Surrogate-model predictions

Formula & Case & Functional & Remark & Transition level above valence band (0/-1) [eV] \\
\hline
4H-silicon carbide & Zn–Li defect pair ($\mathrm{Zn_{Si}}$–$\mathrm{Li_{i}}$) & ML-predicted HSE06 hybrid DFT & shallow levels aren't counted & 0.51 \\